Surrogate-model predictions

ML-estimated HSE gives a complex of Si-site Pt and Si-site Ga (Pt_Si–Ga_Si) in 4H-SiC a binding energy of the complex ((Ga_Si–Pt_Si)^+ formed from Ga_Si^0 + Pt_Si^+, positive = bound) of 0.63 eV.